Surrogate-model predictions

Au(111) (Fm3̄m) deposited on Rb₂P₃(111) (Fmmm) | ML-r2SCAN+rVV10 (remark: this method failed a lab check: work of separation) | work of separation 0.9 J/m²